Calculated results with some random noise added

According to approximate HSE06, the Be_Si-Sc_Si pair in 4H-SiC (remark: Be_Si–Sc_Si can rearrange into a lower defect) has a location of ε(-2/-3) above the valence band edge of 1.97 eV.
According to approximate HSE06, Al on In's site next to Mo on In's site in c-In2O3 has a transition level above valence band (+3/+2) of 1.36 eV.